Estimates, from a fitted model

compound | ML-estimated enthalpy of formation from the elements [eV/atom]
uranium nickel oxide UNiO4 [Pbcn, #60] is -2.6
plutonium tin oxide PuSn2O6 is -2.5
PaIO5 is -2.2
intermetallic Be13Pu is -0.15
thorium dysprosium carbide Th0.95Dy0.05C0.99 is -0.61
AcClSe is -2.6
intermetallic LuU is -0.01
LaPuAl10Fe2Sn3 is -0.38
barium plutonium telluride BaPuTe3 is -1.6
PuS2 (plutonium disulfide) is -1.9
PaI4 (protactinium tetraiodide) is -1.1
vanadium plutonium hydride V1.4Pu0.6H0.94 is -0.32
KU2Ni2Se12 is -0.77
intermetallic Th2Ta is -0.03
PuTe2 (plutonium ditelluride) is -1.2
intermetallic PaGa3 is -0.44
Th14Ni6PbAu2 is -0.46
uranium potassium oxide UK8O8 is -2.1
strontium lithium uranium oxide SrLi12U2O13 is -2.6
intermetallic Pu3Sn7 is -0.52